Surrogate-model predictions

{"formula": "3C-SiC", "case": "complex of the As-on-Si substitution and Be substituting for C at nearest-neighbour separation", "xc": "estimated HSE06", "remark": "shallow levels aren't counted", "transition level above valence band (0/-1) [eV]": 0.98}